Machine-learning estimates for real and hypothetical materials (not calculations).

When the Nd1 O9 V3 (010) surface (C222_1) (from the bulk band edges) is calculated with ML-DFT-r2SCAN (remark: 4f levels left out), the ionisation energy is 9.31 eV. When the (301) surface of DyCrGeO5 (C2/c) (from the bulk band edges) is calculated with ML-DFT-r2SCAN (remark: 4f levels left out), the ionisation energy is 6.17 eV. We ran ML-r2SCAN+rVV10 on the Pa1 S4 Sb1 (201) surface (C2/m) (from the bulk band edges) and found that its ionisation energy is 5.88 eV. When the O6 Rb1 Ta1 W1 (010) surface (Pnma) (from the bulk band edges) is calculated with ML-DFT-r2SCAN, the ionisation energy is 5.77 eV.